Estimated by a model fitted to DFT

| Crystal | Functional | W_sep [J/m^2] |
|---|---|---|
| I4/mmm TaNi2(112) on Pm-3m ZrRu(100) | ML-r2SCAN+rVV10 | 5.6 |